Estimated by a model fitted to DFT

Compound; Symmetry; Case; Functional; Remark; Result
zinc-blende AlAs; -; interstitial Ga atoms in the +3 charge state; surrogate HSE06; -; diffusion barrier 1.42 eV
α-quartz SiO2; -; N_O-Zn_Si pair; ML-estimated HSE06; shallow levels aren't counted; transition level above valence band (+1/0) 1.9 eV
zinc-blende BAs; -; nearest-neighbor pair of a vacancy on the arsenic site and lanthanum substituting for boron; ML-HSE06; -; binding energy with the Fermi level at the valence band's top 2.3 eV
monoclinic HfO2; -; Cu at an interstitial site adjacent to the N_i defect; ML-estimated HSE06; -; binding energy (positive if they attract) (Cu_i(-1) + N_i(-3) → Cu_i–N_i(-4)) 0.13 eV
GaN; -; mobile interstitial Ru in charge state +1, wurtzite; ML-estimated r2SCAN; -; energy barrier for diffusion (excluding formation) 1.25 eV
diamond cubic Si; -; one Cu atom in an interstitial position paired with the Pd-on-Si substitution at nearest-neighbour distance; estimated HSE06; -; Fermi-level-dependent binding energy at the valence band's top 0.09 eV
bixbyite Sc2O3; -; C replacing an O atom paired with interstitial Ni; surrogate HSE06; shallow levels aren't counted; E_C − ε(+4/+2) 3.18 eV
4H-SiC; -; one Si atom in place of a host C atom directly beside Ba at a site normally held by Si; ML-HSE06; -; binding energy (positive if they attract) (Ba_Si(+2) + Si_C(+1) → Ba_Si–Si_C(+3)) 2.47 eV
zinc-blende GaAs; -; Ag on Ga's site next to Ag on Ga's site; estimated HSE06; -; fixed-charge binding energy for Ag_Ga(-1) + Ag_Ga(0) → Ag_Ga–Ag_Ga(-1) 0.28 eV
tungstenite (WS2); P63/mmc; N on S's site next to Y on W's site; ML-predicted HSE06; -; binding energy (positive if they attract) (N_S(0) + Y_W(-1) → N_S–Y_W(-1)) 0.56 eV
Si2N2O; Cmc21; Fe_i-N_i pair; ML-estimated HSE06; shallow levels aren't counted; -1/-2 thermodynamic level (from VBM) 4.94 eV
diamond (C); -; magnesium atom occupying a carbon site next to a nitrogen atom at an interstitial site; estimated HSE06; -; fixed-charge binding energy for Mg_C(+1) + N_i(+1) → Mg_C–N_i(+2) 3.76 eV
Y3Al5O12; Ia-3d; +1 state of Co(i), garnet; estimated r2SCAN; -; migration barrier 0.64 eV
bixbyite In2O3; -; nearest-neighbour pair of one Ga atom in place of a host O atom and a single W atom replacing In; estimated HSE06; shallow levels aren't counted; +8/+6 level relative to the VBM 0.71 eV
β-Ga2O3; -; substitutional Be on the Ga sublattice paired with a Cr_i interstitial; ML-estimated HSE06; -; binding energy (positive if they attract) (between neutral defects) 3.63 eV
zinc-blende BN; -; C at an interstitial site as a nearest neighbour of an extra Mn atom between lattice sites; ML-estimated HSE06; shallow levels aren't counted; energy of the 0/-1 transition above the valence band top 4.29 eV
Ge; -; -1 state of diffusing I interstitials, diamond-cubic; ML-estimated HSE06; -; energy barrier for diffusion (excluding formation) 1.29 eV
zircon (ZrSiO4); -; complex of the Cr interstitial and Na at a site normally held by Si at nearest-neighbour separation; ML-predicted HSE06; -; neutral binding energy 7.39 eV
fluorite CaF2; -; Sn on Ca's site next to interstitial H; surrogate HSE06; -; binding energy for E_F pinned at the conduction band's bottom -0.11 eV
Y2O3; Ia-3; interstitial Cl atom, q = +1, bixbyite; surrogate HSE06; -; rate-limiting migration barrier 1.82 eV
zinc-blende InP; -; Fe on In's site next to interstitial F; ML-predicted HSE06; shallow levels aren't counted; E(-1/-2) − E_VBM 1.11 eV
Al2O3; C2/m; Se hopping via vacancies, θ-phase, on O's site, paired with a vacancy of O, charge 0; ML-predicted r2SCAN; -; long-range migration barrier 4.26 eV
InGaZnO4; P2/m; complex of the Cr interstitial and Zn on the Ga sublattice at nearest-neighbour separation, an ordered alloy; ML-predicted HSE06; -; fixed-charge binding energy for Zn_Ga(-1) + Cr_i(+3) → Zn_Ga–Cr_i(+2) 1.73 eV
argutite (GeO2); -; complex of an As_Ge substitution and S in place of one O atom; estimated HSE06; -; binding energy with the Fermi level at mid-gap 0.2 eV
WSe2; P63/mmc; P interstitial in charge state 0, bulk 2H; ML-predicted r2SCAN; -; hopping barrier for long-range diffusion 1.02 eV
2H-MoS2; P63/mmc; complex of substitutional Ca on the Mo sublattice and Re replacing a Mo atom; ML-HSE06; -; binding energy for E_F pinned at the valence band's top 0.5 eV
HfSiO4; I41/amd; Ti in place of one Hf atom beside Sb substituting for Hf; ML-HSE06; -; binding energy in the neutral charge state 1.26 eV
rutile SnO2; -; substitutional B on the Sn sublattice paired with Li at a Sn site; ML-estimated HSE06; -; reaction energy gain for B_Sn(-1) + Li_Sn(-3) → B_Sn–Li_Sn(-4) -0.78 eV
monoclinic ZrO2; P21/c; barium substituting for zirconium next to a Be_Zr substitution; ML-estimated HSE06; shallow levels aren't counted; transition level above valence band (-2/-4) 2.57 eV
wurtzite ZnO; P63mc; carbon replacing a zinc atom next to chlorine replacing an oxygen atom; ML-HSE06; -; charge-conserving binding energy for C_Zn(+2) + Cl_O(+1) → C_Zn–Cl_O(+3) -0.59 eV
zinc-blende ZnSe; F-43m; Co_i interstitial next to a Na_i interstitial; estimated HSE06; shallow levels aren't counted; +1/0 ionization level above the VBM 2.32 eV
SiGe, ordered as zinc blende (the real alloy is random); -; substitutional Sb on the Si site next to a single F interstitial; surrogate HSE06; shallow levels aren't counted; +2/0 ionization level above the VBM 0.01 eV